A machine-learned model estimated all of the following values to approximate the stated functional; they are not calculations or measurements. Some random noise has been added.

In this work, the association energy (energy released on pairing, with all species neutral) for a defect pair in SrTiO3 with Ca on the Sr sublattice next to interstitial Pt at the ML-estimated HSE06 level is 1.19 eV.
[ML-estimated HSE06] The neutral-state binding energy for bulk hexagonal BN with a single Hf interstitial sitting right next to a single P atom replacing N is 1.5 eV.
Within ML-estimated HSE06, the neutral complex binding energy for H at an interstitial site adjacent to one H atom in an interstitial position in GaAs comes to about 2.1 eV.
Result for Co substituting for Zn and the O monovacancy in adjacent positions in the InGaZnO4 lattice, ML-estimated HSE06 level, binding energy (separated minus paired, all defects neutral): about 0.1 eV.
Based on ML-estimated HSE06, the defect-defect binding energy for the 1NN complex of Ga occupying one Ge site with the C interstitial in rutile GeO2 (remark: all defects neutral) is estimated at 2.02 eV.
For a complex of the Co_i defect and the Y-on-Ce substitution at nearest-neighbour separation in fluorite CeO2, the ML-estimated HSE06 pair stabilization energy (energy saved by combining two neutral defects into a neutral complex) is about 1.0 eV.
